Estimated by a model fitted to DFT

Substitutional Mg on the Sn site next to one Na atom in place of a host Sn atom in rutile SnO2 was studied in surrogate HSE06 (remark: shallow levels aren't counted), where its ε(0/-1) above the valence band maximum equals 0.88 eV.
Mo on the Hf site next to a vacancy on the Hf site in polar orthorhombic HfO2 was studied in surrogate HSE06 (remark: shallow levels aren't counted), where its energy of the -7/-8 transition above the valence band top equals 5.73 eV.
The N_O-O_i pair in α-quartz SiO2 was studied in ML-estimated HSE06 (remark: shallow levels aren't counted), where its thermodynamic 0/-1 level above the valence band equals 3.78 eV.
Substitutional Ag on the Al site as a nearest neighbour of the Cu-on-Al substitution in α-Al2O3 was studied in ML-estimated HSE06 (remark: shallow levels aren't counted), where its E(+1/0) − E_VBM equals 0.57 eV.
A nearest-neighbor pair of W in place of one Zr atom and Ca replacing a Zr atom in monoclinic ZrO2 [P21/c] was studied in ML-HSE06 (remark: shallow levels aren't counted), where its -1/-2 charge-state transition energy above the VBM equals 3.97 eV.
Within ML-estimated HSE06, Ga on the Si sublattice immediately neighbouring Zr substituting for Si in 4H-SiC [P63mc] (remark: shallow levels aren't counted) is found to have a transition level above valence band (0/-1) of 0.27 eV.
Within ML-estimated HSE06, a single Ca atom replacing Zr and interstitial Cu on neighbouring sites in HfZrO4 [Pc] (an ordered alloy) (remark: shallow levels aren't counted) is found to have a +1/0 level, VBM-referenced of 0.96 eV.
Within ML-HSE06, In substituting for Ge adjacent to the C interstitial in diamond-cubic Ge [Fd-3m] (remark: shallow levels aren't counted) is found to have a ε(0/-1) referenced to the valence band edge of 0.46 eV.
Within ML-estimated HSE06, the first-neighbour pair formed by Ca occupying one Ga site and a single Ni interstitial in wurtzite GaN [P63mc] (remark: shallow levels aren't counted) is found to have a ε(0/-1) above the valence band maximum of 2.45 eV.